Learned estimates of DFT results (not first-principles results).

We ran ML-r²SCAN+rVV10 on tetragonal MgTl₂GeSe₄ (No. 121) and found that its effective mass of a hole (m*h) is 0.57 mₑ.
When monoclinic HgLi₂SiTe₂Se₂ (No. 5) is calculated with ML-HSE06 with spin-orbit coupling where it matters, averaged at 300 K, over all directions, the ⟨mh*⟩ (HSE06) is 0.71 mₑ.
When triclinic C₁₁H₉BrN₂O₂ (No. 2) is calculated with ML-r²SCAN+rVV10, the effective mass of a hole (m*h) is 7.5 mₑ.
When triclinic P₃H₁₄C₉I₃Br (No. 2) is calculated with ML-r²SCAN+rVV10, the effective mass of a hole (m*h) is 3.20 mₑ.
We ran ML-r²SCAN+U on MgNiO2 (C2/m) and found that its effective mass of a hole (m*h) is 2.15 mₑ.
When Ba3LaAs3 (P21/c) is calculated with ML-r²SCAN+rVV10, the effective mass of a hole (m*h) is 1.55 mₑ.
When tetragonal Al₃GaSb₄ (No. 121) is calculated with ML-r²SCAN+rVV10, the effective mass of a hole (m*h) is 0.36 mₑ.
When Na2MnH7 (C2/c) is calculated with ML-DFT-r2SCAN, the effective mass of a hole (m*h) is 12.9 mₑ.
When monoclinic ThMg₄N₄ (No. 13) is calculated with ML-DFT-r2SCAN, the effective mass of a hole (m*h) is 1.74 mₑ.
When La15AlCu4Pb12O48 (P1) is calculated with ML-r²SCAN+U, the effective mass of a hole (m*h) is 5.7 mₑ.
We ran ML-DFT-r2SCAN on GeSi7O16 (P3121) and found that its effective mass of a hole (m*h) is 11.9 mₑ.
We ran ML-r²SCAN+rVV10 on orthorhombic BiBa₃P (No. 62) and found that its effective mass of a hole (m*h) is 1.39 mₑ.